Estimates, from a fitted model

Columns: ML-estimated Debye temperature [K]; ML-estimated linear expansion coefficient [×10⁻⁶ K⁻¹]
PtAl₂Hf, 346 10.5
Ir₇Gd₄Ge₆ [Im3̄m], 281 9.6
Sb₄PbO₁₁, 393 7.3
FeOTe₃, 197 14.9
Pd₆Cu₁₆Ga₇, 309 15.9
Ir₄V₃LiO₁₂, 393 7.9
Ba2Ca2Sn2GeAs6, 235 13.0
Zn₃YS₂, 325 13.1
Y₅Sb₃Cu, 269 13.1
Mn₀.₁V₀.₉, 418 9.0
Ga₁₂Ru₄Sr, 325 12.5
Os₂As, 330 7.2
CoIr₂Te₃.₉S₀.₁, 199 12.1
Nd₀.₉₈Bi₀.₆₀₇₅Sb₀.₂₀₂₅Se₁.₂₁, 208 14.3
CrSiS₃ [R3̄], 346 11.6
Os₂BaAs₂, 251 9.8
InMn₂CuS₄, 263 7.2
Mn₂NiSb₂, 273 14.5
Ru₂RbSb₂, 187 21.1
Co₃PrGe₂, 417 11.1
MnBaZnCl₂O₃, 281 13.7
barium gallate, 356 8.8
S2BiWBr5, 130 25.4
AuAg₂In₃TiEu, 194 16.0